Estimates for ideal, clean interfaces

At the ML-r²SCAN+rVV10 level, BaHBr(001) [P4/nmm] with a Mo3Te4(10-11) [R-3] overlayer (remark: this method failed a lab check: work of separation) shows a separation work of 0.28 J/m2.
According to ML-r²SCAN+rVV10, BaTe3(001) [P-42_1m] with a Ba2ZnN2(001) [I4/mmm] overlayer has a separation work of 0.64 J/m2.
At the ML-r²SCAN+rVV10 level, RbHoO2(10-11) [R-3m] with an As(0001) [R-3m] overlayer (remark: this method failed a lab check: work of separation) shows a separation work of 0.36 J/m2.
At the ML-r²SCAN+rVV10 level, Sr4P2O(110) [I4/mmm] with a NbP(001) [I4_1md] overlayer (remark: this method failed a lab check: work of separation) shows a separation work of 1.23 J/m2.
According to ML-r²SCAN+rVV10, HfO2(111) [Fm-3m] with a PbF4(001) [I4/mmm] overlayer has a separation work of 0.69 J/m2.
According to ML-r²SCAN+rVV10, Ba3SiO5(001) [I4/mcm] with a HfSiS(001) [P4/nmm] overlayer (remark: this method failed a lab check: work of separation) has a separation work of 0.44 J/m2.
At the ML-r²SCAN+rVV10 level, NdS2(010) [P2_1/c] with a Sr2TiO4(001) [I4/mmm] overlayer shows a separation work of 0.87 J/m2.
According to ML-r²SCAN+rVV10, the B-terminated MgB2(10−14)–NiAl(110) interface (remark: this method has passed no lab check, and failed one on pairs that react) has an ideal work of separation (W_sep) of 2.16 J/m2.
At the ML-r²SCAN+rVV10 level, Pm-3m TmTl(110) on Pm-3m Fe4N(111) shows a separation work of 3.02 J/m2.
According to ML-r²SCAN+rVV10, BaS3(100) [P-42_1m] with a RuO2(101) [P4_2/mnm] overlayer (remark: this method failed a lab check: work of separation) has a separation work of 0.74 J/m2.
According to ML-r²SCAN+rVV10, CdF2(110) [Fm-3m] with a SrSb2O6(11-20) [P-31m] overlayer has a separation work of 1.36 J/m2.
At the ML-r²SCAN+rVV10 level, P-3m1 HfSe2(0001) on I41/amd ScPO4(100) shows a separation work of 0.23 J/m2.
According to ML-r²SCAN+rVV10, Fm-3m Pd(111) on P63/mmc SrCuAs(10-12) (remark: this method failed a lab check: work of separation) has a separation work of 2.48 J/m2.
At the ML-r²SCAN+rVV10 level, InTe(111) [Fm-3m] with a MgPd(111) [Pm-3m] overlayer shows a separation work of 2.35 J/m2.
At the ML-r²SCAN+rVV10 level, YPO4(100) [I4_1/amd] with an Er(0001) [P6_3/mmc] overlayer (remark: this method failed a lab check: work of separation) shows a separation work of 1.59 J/m2.
According to ML-r²SCAN+rVV10, Cu(111) on ZrSi2(001) (C49 structure) (remark: this method has passed no lab check, and failed one on pairs that react) has an ideal work of separation (W_sep) of 2.8 J/m2.